Learned estimates of DFT results for known or invented materials

crystal  space group  theory  stiffness matrix element C12 [GPa]
Bi6 Ca2 F24 Hg1  I422  ML-r2SCAN  52
In9 Se14 Ti2  Pccm  ML-r²SCAN+rVV10  30
Al1 Ca1 Cr3 Fe1 O8  P1  ML-r²SCAN+U  135
Ca7 Fe3  Pnma  ML-r2SCAN  18
AuMgSb  I-4  ML-r2SCAN  62
ZrScIn4Au2  Fm-3m  ML-r2SCAN  73
Al2 In2 S6 Sr1 Te2 Zn1  P1  ML-r²SCAN+rVV10  25
Sc8 Sn1 Te3  Pm  ML-r2SCAN  50
Ga12 La4 Pd1  Im-3m  ML-r2SCAN  41
Al1 As5 Sr6  P6₃/mcm  ML-r2SCAN  27
SrZnOSe  P63mc  ML-r2SCAN  50
Pt2In3  P3m1  ML-r2SCAN  99
CoPd10  C2/m  ML-r2SCAN  151
Ag1 Al4 Ca1 Ga2 Zn2  Pm-3m  ML-r2SCAN  45
Hf3 In1 Ir2 Ni1 Zn2  Amm2  ML-r2SCAN  149
As8 Ca1 Mg7 Pd12  C2/m  ML-r2SCAN  83
ScNi5B2  Immm  ML-r2SCAN  163
SrZnPd2  P4/mmm  ML-r2SCAN  59
Sc4PtC2As  P-43m  ML-r2SCAN  89
Mn1 Ni3 Zn2  P4/mmm  ML-r2SCAN  120
Ba3InPd2Au5  P6/mmm  ML-r2SCAN  57
C18H12F4I2P2  P-1  ML-r²SCAN+rVV10  7
Mo4 Ru1  C2/m  ML-r2SCAN  194
In4 La2 Pt1 Sb1  Amm2  ML-r2SCAN  59
As5 S1 Th3  C2/m  ML-r²SCAN+rVV10  59
Pa8 Ru1  I4/mmm  ML-r2SCAN  91
PdTeS2  Pmmm  ML-r2SCAN  33
Al4 La1 Si3  C2/m  ML-r2SCAN  52
Ag9 Fe1 La1  P6₃/mmc  ML-r2SCAN  74
Co1 Ho1 Si2  Cmcm  ML-r2SCAN  93
Ga1 In4 Mn1 S8  F-43m  ML-r2SCAN  59
Bi23 Ge2 O40 Y1  P1  ML-r2SCAN  23